compound, symmetry, case, functional, remark, result
Mn6GePo4, P4/nmm, (0 0 1) slab, ML-r²SCAN+rVV10, -, specific surface energy 0.15 J/m2
Zr3Nb3Ni7Sn3Pd3, R3, -, ML-DFT-r2SCAN, -, ΔH_f -0.44 eV/atom
CaMgHg2Te2O2, P-1, -, ML-DFT-r2SCAN, -, low-frequency dielectric constant 20.7
Ba2Ga4Pd3Rh2, R3m, -, ML-DFT-r2SCAN, -, estimated E_g 0.00 eV
LiLaGa2, Cmcm, (1 1 2) slab, ML-DFT-r2SCAN, -, specific surface energy 0.95 J/m2
KNa2CdBiO, Cmcm, "V_{O}×, O-rich", ML-r²SCAN+rVV10, -, E_f 4.22 eV
KSrCaTlBr6, C2, -, ML-r²SCAN+rVV10, -, effective hole mass 2.87 m_e
CaF2(111) [Fm-3m]/HfS2(0001) [P-3m1] heterojunction, -, -, ML-r²SCAN+rVV10 with HSE06 band edges, -, E_v(CaF2) - E_v(HfS2) -2.74 eV
a-SiO2 with a crystalline Ta3ZrN4 metal gate, -, -, ML-DFT-r2SCAN, a learned potential made the glass, work of separation with slabs frozen at the interface geometry 0.56 J/m2
bilayer GePS, -, -, ML-r²SCAN+rVV10, this method failed a lab check, separation work 0.254 J/m2
Cd4TeSe3, P-43m, Te on Cd's site, ML-r²SCAN+rVV10 with HSE06 band edges, further charges may be stable, (0/−) level relative to the valence band maximum 1.46 eV
BaPtWO6, P312, "neutral O vacancy, O-rich", ML-DFT-r2SCAN, -, E_f 2.44 eV